Estimated by a model fitted to DFT

## nickel monoboride (111) grown on YPd₃ (100)
estimated r2SCAN+rVV10 results
work per unit area to separate the interface into two free surfaces: 3.52 J/m^2

## diplatinum silicide (100) grown on barium sulfide (100)
estimated r2SCAN+rVV10 results
remark: this method failed a lab check: work of separation
work per unit area to separate the interface into two free surfaces: 0.95 J/m^2

## gallium antimonide (110) grown on Cu₂CdGeTe₄ (110)
estimated r2SCAN+rVV10 results
work per unit area to separate the interface into two free surfaces: 0.74 J/m^2

## niobium disilicide (0001) grown on TaIr₃ (111)
estimated r2SCAN+rVV10 results
work per unit area to separate the interface into two free surfaces: 5.2 J/m^2

## I4/mmm ZrAl3(001) on Fm-3m Co2MnSi(110)
estimated r2SCAN+rVV10 results
work per unit area to separate the interface into two free surfaces: 3.52 J/m^2

## TaRu (110) grown on hexagonal lanthanum (0001)
estimated r2SCAN+rVV10 results
work per unit area to separate the interface into two free surfaces: 3.02 J/m^2

## hafnium (0001)/strontium molybdate (001) interface
estimated r2SCAN+rVV10 results
remark: this method failed a lab check: a work of adhesion's change between two substrates
reversible work per unit area to separate the interface into two free surfaces: 2.26 J/m^2

## Im-3m W(110) on Pm-3m NdCd(111)
estimated r2SCAN+rVV10 results
work per unit area to separate the interface into two free surfaces: 3.16 J/m^2